Within ML-r²SCAN+rVV10, non-crystalline 50Ta<sub>2</sub>O<sub>5</sub>–25.4Nb<sub>2</sub>O<sub>5</sub>–24.6HfO<sub>2</sub> (mol%) (remark: a learned potential made the glass) is found to have a ρ of 6.67 g cm⁻³.